Estimates, from a fitted model

For each compound: ML-estimated volume per atom V₀ [Å³]; ML-estimated thermal conductivity [W/(cm K)]
La-Ag compound LaAg2 [Imma] 24.0 0.19
Ba2Y0.2Yb0.8SbO6 14.78 0.036
K2Ba5Si4O12F4 16.44 0.013
NaBi2C3O9F 12.09 0.010
Sn2H10C12S2O11 [C2/c] 11.50 0.017
potassium indium sulfide K5InS4 29.9 0.014
calcium indium gadolinium sulfide Ca2InGdS5 23.0 0.013
yttrium pentaphosphide (YP5) 20.0 0.050
CaH8S5 15.64 0.018
Na0.94Ag0.06InTe2 30.8 0.0063
Nd4Ge2S3O7 [I4_1/amd] 16.28 0.024
Na10WC2S4N2 19.48 0.019
Ta-Al-Re compound TaAlRe2 15.25 0.30
Os(SF3)2 16.10 0.022
KCo3SbF15 14.11 0.018
gadolinium molybdenum oxide Gd2Mo4O11 [C2/c] 12.42 0.038
aluminum zinc telluride Al2Zn3Te6 29.5 0.034
Y2B6H6O15 [C2/c] 9.02 0.027
Nb2Tl2FeP2O14 13.77 0.018
ZnH8C4N2O6 9.73 0.016
CrIN2O2 20.1 0.032
Ba3Mo2P4O19 14.26 0.024
manganese zinc oxide Mn3Zn2O8 10.29 0.044
KDyP2O7 14.73 0.017
LuFe3(BO3)4 9.77 0.068
Na4P2O9 [Cc] 12.61 0.021
PrGa2ClO4 14.55 0.033
GaGeO 17.32 0.14
H8C2SeN4Cl2O2 [P21/c] 11.51 0.012
In6Mo4Se2S15 21.3 0.026
Yb-Ga compound Yb5Ga3 27.4 0.017
CuLa2Si3O10 13.39 0.029